Surrogate-model predictions

aluminum arsenide (F-43m), diffusion of aluminum-site gallium via aluminum vacancies, zinc-blende, q = -3 by ML-estimated r²SCAN → migration barrier 1.95 eV
zinc telluride (F-43m), interstitial molybdenum diffusion, zinc-blende, q = 0 by ML-r²SCAN → migration barrier 0.97 eV
silicon carbide (F-43m), interstitial iron diffusion, 3C, q = +3 by ML-HSE06 → migration barrier 3.04 eV
disilicon dinitride oxide (Cmc21), interstitial chromium diffusion, orthorhombic, q = 0 by surrogate r²SCAN → migration barrier 0.42 eV
gallium arsenide (F-43m), interstitial palladium diffusion, zinc-blende, q = 0 by estimated r²SCAN → migration barrier 0.39 eV
silicon (Fd-3m), interstitial ruthenium diffusion, diamond-cubic, q = +1 by surrogate r²SCAN → migration barrier 0.95 eV
SnO2 (P42/mnm), Y migration by the vacancy mechanism, rutile, on Sn's site, paired with a vacancy of Sn, charge -5 by surrogate r²SCAN → migration barrier 2.76 eV